Q: What does ML-DFT (r2SCAN) give for NaAgAu2Ti2O6 (space group Cmcm)?
A: The high-frequency dielectric constant ε_∞ (r2SCAN) is 7.58.